{"compound": "intermetallic Ti4Ru3Rh", "space_group": "P2/c", "method": "ML-HSE06", "estimated E_gap [eV]": 0.00}